Surrogate-model predictions

{"compound": "zinc-blende ZnTe", "space_group": "F4̄3m, #216", "system": "Hf interstitial migration, +2 charge state", "method": "ML-estimated HSE06", "migration barrier [eV]": 1.58}
{"compound": "bixbyite Y₂O₃", "space_group": "Ia3̄, #206", "system": "Cl interstitial migration, +1 charge state", "method": "surrogate HSE06", "migration barrier [eV]": 1.82}
{"compound": "monoclinic ZrO₂", "system": "Niᵢ-V_Zr pair", "method": "ML-HSE06", "binding energy (positive if they attract) (between neutral defects) [eV]": 5}
{"compound": "beta-Ga₂O₃", "space_group": "C2/m, #12", "system": "Li_Ga-I_O pair", "method": "estimated HSE06", "binding energy (positive if they attract) (between neutral defects) [eV]": 4.9}
{"compound": "wurtzite BeO", "space_group": "P63mc", "system": "Cu on Be's site next to W on Be's site", "method": "ML-predicted HSE06", "binding energy (positive if they attract) (Cu_Be(-1) + W_Be(-3) + e⁻ → Cu_Be–W_Be(-5)) [eV]": -0.71}
{"compound": "diamond cubic Si", "space_group": "Fd-3m", "system": "Sb on Si's site next to W on Si's site", "method": "estimated HSE06", "binding energy (positive if they attract) (Sb_Si(+1) + W_Si(0) → Sb_Si–W_Si(+1)) [eV]": 0.34}
{"compound": "zinc-blende ZnS", "space_group": "F4̄3m, #216", "system": "Zr_Zn-Mg_Zn pair", "method": "ML-predicted HSE06", "binding energy (positive if they attract) (Fermi level at the valence band's top) [eV]": 0.08}
{"compound": "orthorhombic YF₃", "space_group": "Pnma, #62", "system": "As interstitial migration, +5 charge state", "method": "surrogate r2SCAN", "migration barrier [eV]": 2.13}
{"compound": "cubic Sc2O3", "space_group": "Ia-3", "system": "Zr on Sc's site next to interstitial Na", "method": "surrogate HSE06", "binding energy (positive if they attract) (Zr_Sc(-1) + Na_i(0) → Zr_Sc–Na_i(-1)) [eV]": 0.48}
{"compound": "ordered Hf₀.₅Zr₀.₅O₂", "space_group": "Pc, #7", "system": "C_Hf-Be_Zr pair, chemically ordered alloy", "method": "surrogate HSE06", "remark": "shallow levels aren't counted", "transition level above valence band (+3/+2) [eV]": 0.69}
{"compound": "wurtzite AlN", "system": "Beᵢ-As_Al pair", "method": "ML-HSE06", "binding energy (positive if they attract) (As_Al(-2) + Be_i(0) → As_Al–Be_i(-2)) [eV]": 1.74}
{"compound": "zircon-type HfSiO₄", "space_group": "I4₁/amd, #141", "system": "P interstitial migration, +1 charge state", "method": "estimated HSE06", "migration barrier [eV]": 1.18}